Estimated by a model fitted to DFT

According to ML-estimated HSE06, an extra Cu atom between lattice sites with Al substituting for Hf as its nearest neighbour in monoclinic HfO2 (remark: shallow levels aren't counted) has a E(0/-2) − E_VBM of 5.15 eV.
According to ML-estimated r2SCAN, vacancy-assisted Ta on C sites (with V_C) carrying total charge -2 in SiC (space group F-43m) (3C) has a migration barrier of 4.41 eV.